SiSb6Se6S5 (Cccm, #66) by ML-QSGW → predicted band gap 1.95 eV
Rb2SrThSe4 (P2/m, #10) by ML-HSE06 → predicted band gap 2.82 eV
Pa2Si2O9 (Pmmn, #59) by ML-HSE06 → predicted band gap 5.04 eV
Ge2SeS (R3m, #160) by ML-HSE06 → predicted band gap 0.78 eV
K2PaNpTe4 (P2/m, #10) by ML-HSE06 → predicted band gap 0.00 eV
Fr2KAs (P63/m) by ML-DD-r²SCANH → predicted band gap 0.66 eV
Ba2Al2Te5 (Aea2, #41) by ML-DD-r²SCANH with spin-orbit coupling → predicted band gap 2.61 eV
Cs4PoCl2 (Cmmm) by ML-DD-r²SCANH with spin-orbit coupling → predicted band gap 3.00 eV
Hf2SnO6 (P21/c) by ML-G0W0 with spin-orbit coupling → predicted band gap 5.63 eV
Zn5TeSe4 (I-4, #82) by ML-DD-r²SCANH with spin-orbit coupling → predicted band gap 2.52 eV
Rb2NaZnF6 (Fm-3m, #225) by ML-HSE06 → predicted band gap 0.00 eV
Zr3MnAs4Pd8Rh4 (Cmmm, #65) by ML-HSE06 → predicted band gap 0.00 eV
NH4ScCl4 (P2/c, #13) by ML-HSE06 → predicted band gap 5.28 eV
Zn3(AsO4)(PO3) (Pna21, #33) by ML-DD-r²SCANH with spin-orbit coupling → predicted band gap 6.52 eV
Ba2Sn3Ge2 (C2/m, #12) by ML-HSE06 → predicted band gap 0.00 eV
Rb6SrO4 (P63mc, #186) by ML-HSE06 → predicted band gap 2.67 eV